Machine-learning estimates, not calculations

Crystal, Theory, Remark, Separation work [J/m^2]
P6/mmm YSi2(10-10) on R-3m RbPrSe2(10-14), estimated r2SCAN+rVV10, this method failed a lab check: work of separation, 0.59